Surrogate-model predictions

1. P21/m ZrTe3 (10-1) on top of F-43m AlSb (110): surrogate r²SCAN+rVV10 (remark: this method failed a lab check: work of separation) work of separation W_sep 0.8 J m-2
2. Fm-3m Na2S (110) on top of I-42d AgInS2 (110): surrogate r²SCAN+rVV10 work of separation W_sep 0.7 J m-2
3. P63/mmc Os (10-11) on top of I4/mcm Ni2B (110): surrogate r²SCAN+rVV10 work of separation W_sep 5.1 J m-2
4. Pm-3m NdZn (100) on top of P21/c NdS2 (010): surrogate r²SCAN+rVV10 (remark: this method failed a lab check: work of separation) work of separation W_sep 2.4 J m-2
5. Ca (111) deposited on HfSi (210): surrogate r²SCAN+rVV10 (remark: this method has passed no lab check, and failed one on pairs that react) work of separation W_sep 1.9 J m-2
6. P4/mmm PdHg (101) on top of P63/mmc Mo2GaC (10-12): surrogate r²SCAN+rVV10 work of separation W_sep 2.3 J m-2
7. Pm-3m TiRu(100) on Fmmm Cs2P3(001): surrogate r²SCAN+rVV10 (remark: this method failed a lab check: work of separation) work of separation W_sep 0.6 J m-2
8. Fm-3m Ca (100) on top of P-3m1 Ni2In3 (0001): surrogate r²SCAN+rVV10 work of separation W_sep 2.1 J m-2
9. P-3m1 TiS2 (0001) on top of P63mc ZnO (11-20): surrogate r²SCAN+rVV10 work of separation W_sep 0.4 J m-2
10. I4/mmm In (101) on top of Pmc21 ScAlN2 (100) [wurtzite (11-20)]: surrogate r²SCAN+rVV10 (remark: this method failed a lab check: work of separation) work of separation W_sep 1.2 J m-2
11. Pt3Sn(111) on BaO-ended BaSnO3(001) (cubic perovskite structure): surrogate r²SCAN+rVV10 (remark: this method failed a lab check: a work of adhesion's change between two substrates) work of separation W_sep 0.8 J m-2
12. P4/mbm Mo3B2 (110) on top of P63/mmc Ru (10-10): surrogate r²SCAN+rVV10 work of separation W_sep 6.1 J m-2
13. Pnma Ca3SiO (001) on top of I41/amd ScVO4 (101): surrogate r²SCAN+rVV10 work of separation W_sep 1.8 J m-2
14. Fm-3m TiN (100) on top of P4/mmm NbIr (101): surrogate r²SCAN+rVV10 work of separation W_sep 2.9 J m-2
15. R-3m Sb (0001) on top of Pm-3m ThTe (110): surrogate r²SCAN+rVV10 work of separation W_sep 1 J m-2
16. P63/mmc MoSe2 (0001) on top of Cmcm BaPdS2 (010): surrogate r²SCAN+rVV10 work of separation W_sep 0.4 J m-2